Compound & Symmetry & Case & Method & Remark & Result \\
\hline
a-Hf$_{0.62}$Al$_{0.19}$Ti$_{0.15}$Sr$_{0.04}$O$_{1.86}$ & - & - & ML-r²SCAN & a learned potential made the glass & static dielectric constant 18.0 \\
tetragonal CaCu$_{2}$Al$_{2}$ intermetallic & #139 & aluminum interstitial migration, path: the easiest & ML-r2SCAN on a learned potential's paths & - & migration barrier 0.45 eV \\
Sr2Ca3P4 & P21/c & - & ML-r²SCAN & - & electronic permittivity 7.86 \\
tetragonal Nb$_{3}$Si$_{2}$Cl$_{3}$O$_{10}$ & #85 & - & ML-r²SCAN & - & shear modulus 36.3 GPa \\
Te (10$\bar{1}$0)/Bi$_{2}$Se$_{3}$O$_{10}$ (100) stack & - & - & ML-r2SCAN+rVV10 with HSE06 band edges & - & valence offset (film less substrate) 3.95 eV \\
triclinic barium silver tin selenide (Ba$_{3}$Ag$_{2}$SnSe$_{7}$) & #2 & - & ML-r2SCAN+rVV10 & - & electron effective mass 0.71 electron masses \\
tetragonal WPt$_{5}$ intermetallic & #140 & neutral platinum vacancy, Pt-rich chemical potentials & ML-r²SCAN & - & formation energy 1.05 eV \\
tetragonal Zr$_{2}$Hg$_{3}$In$_{3}$ intermetallic & #99 & (111) face & ML-r²SCAN & - & work function 4.11 eV \\